ML-r2SCAN meta-GGA predicts that C1 F5 N1 S1 Se1 (space group #11) has an electron effective mass of 4.5 m_0. ML-r2SCAN meta-GGA gives Ag3 Al1 Ba3 (space group #204) a plasma frequency ωp of 1.98 eV. ML-r2SCAN meta-GGA gives amorphous Si0.42P0.39In0.19O2.1 (remark: a learned potential made the glass) a static dielectric constant ε0 of 5.58. an ML model of a dielectric-dependent hybrid+SOC gives the bismuth scandate/LaY0.5Al0.5O3 interface, pseudomorphic on KTaO3(001) (remark: this method failed a lab check) a valence band offset (BiScO3 relative to LaAl0.5Y0.5O3) of 0.91 eV. ML-HSE06+SOC gives the InP0.25As0.75/Ga0.75In0.25P interface, pseudomorphic on AlAs0.9375P0.0625(001) (remark: this method failed a lab check) a valence band offset (InAs0.75P0.25 relative to In0.25Ga0.75P) of 0.58 eV. ML-r²SCAN with HSE06 band edges predicts that AuIn2 on AlGaN2(0001) (remark: this method failed a lab check) has an n-type Schottky barrier height of 1.41 eV. ML-r²SCAN with HSE06 band edges predicts that lithium incorporated on the magnesium sublattice in MgGeO3 (magnesium metagermanate) (space group #63) (at the chemical potential limit most favorable to the defect) (remark: further charges may be stable) has a formation energy with the Fermi level at midgap of 0.08 eV. ML-r²SCAN+rVV10 gives Ba1 C5 W4(111) surface (space group #99) a workfunction of 3.51 eV. ML-r²SCAN with HSE06 band edges gives aluminum incorporated on the germanium sublattice in Cu1 Ge1 Li1 Se3 (space group #9) (remark: further charges may be stable) a charge-state transition level (0/1-) referenced to the VBM of 0.09 eV. ML-r²SCAN+U predicts that Co1 K1 Li1 O2 (space group #12) (at T = 300 K) has a lattice thermal conductivity κl in the absence of isotopic disorder of 3.3 W m⁻¹ K⁻¹. ML-r2SCAN meta-GGA gives Ba1 La1 Na1 O6 W1 (space group #48) a predicted energy band gap of 3.53 eV. ML-r²SCAN+rVV10 predicts that Cl1 F2 Ge1(001) surface (space group #12) has an ionization energy of 8.15 eV. ML-r2SCAN meta-GGA predicts that a neutral strontium-site vacancy in B2 Ca1 O6 Sr2 (space group #166) (under strontium-rich conditions) has a defect formation enthalpy ΔHf of 8.98 eV. ML-GW (G₀W₀@r²SCAN) predicts that Mg4 O21 V6 Zn2 (space group #15) has a predicted energy band gap of 5.09 eV. ML-r²SCAN+rVV10 with HSE06 band edges predicts that a platinum-site vacancy in Hf3 Pt1 S8 (space group #166) (at the chemical potential limit most favorable to the defect) (remark: further charges may be stable) has a formation energy with the Fermi level at midgap of 2.97 eV. ML-HSE06+SOC gives the Ga0.1875In0.8125P/Al0.6875In0.3125As interface, pseudomorphic on In0.375Al0.625As(001) (remark: this method failed a lab check) a valence band offset (In0.8125Ga0.1875P relative to In0.3125Al0.6875As) of -0.10 eV. ML-r2SCAN meta-GGA gives an isolated Ir solute atom in Ru (ruthenium) (space group #225) a heat of solution with respect to the pure elemental solute of -0.01 eV. an ML model of the study of adsorption in HSE06 (starting from r²SCAN's structures) gives the (001) surface of Au8Zr33N30 (space group P-1) an Ead of H using HSE06 of -0.24 eV. ML-r²SCAN+rVV10 gives an isolated Ta solute atom in Bi (bismuth) (space group #166) a heat of solution with respect to the pure elemental solute of 3.18 eV. ML-r2SCAN meta-GGA predicts that a dilute V solute in Hf (space group Fm-3m) has a heat of solution with respect to the pure elemental solute of 0.54 eV. ML-r²SCAN+rVV10 gives P4/mmm TiAlN2(001) [rock salt (100)] on F-43m InP(100), fit 2 (remark: this method failed a lab check) a work of interfacial separation of 1.61 J/m². ML-r²SCAN+U gives B6 Mg2 Mn1 O12 (space group #148) (remark: without LO-TO splitting) a highest optical phonon frequency at Γ of 1481 cm⁻¹. ML-r2SCAN meta-GGA gives an AuCu3/zinc sulfide (001) Schottky junction an energy per unit interface area of 1.06 J/m². ML-r²SCAN+rVV10 with HSE06 band edges predicts that Ti on Dy's site in K2Dy4Cu4Se9 (space group C2/m) (remark: further charges may be stable; 4f levels left out) has a charge-state transition level (1+/0) referenced to the VBM of 0.56 eV. ML-r2SCAN meta-GGA predicts that Ge1 O6 Sr2 Zr1 (space group #148) has an ε(0) of 25.4. ML-r²SCAN+U predicts that CaNiGa4O8 (space group R3m) has an E_form of -2.14 eV/atom. ML-r²SCAN with hybrid band edges gives a gallium nitride channel with a Si0.8Dy0.2O1.9 dielectric (remark: a learned potential made the glass; this method failed a lab check; 4f levels left out) a conduction band discontinuity (Si0.8Dy0.2O1.9 minus GaN) of 3.54 eV. ML-r2SCAN meta-GGA gives Cu3 Sb4 Tb3(110) surface (space group #220) (from the bulk band edges) (remark: 4f levels left out) an ionization energy of 4.61 eV. ML-r²SCAN+rVV10 predicts that hexagonal lanthanum(0001) on top of hafnium silicate (110) (remark: this method failed a lab check) has a work of interfacial separation of 1.51 J/m². ML-r²SCAN+rVV10 gives platinum digermanide (010) on top of magnesium aluminate (111) (remark: this method failed a lab check) a work of interfacial separation of 2.15 J/m². ML-r2SCAN meta-GGA gives amorphous aluminum silicon oxynitride (Si/(Al+Si) = 0.36, N/(N+O) = 0.33) (remark: a learned potential made the glass) a formation energy of -2.36 eV/atom. ML-r2SCAN meta-GGA predicts that Au2 In1 Li4 Sn1(10-11) surface (space group #160) has a specific surface energy of 0.67 J/m².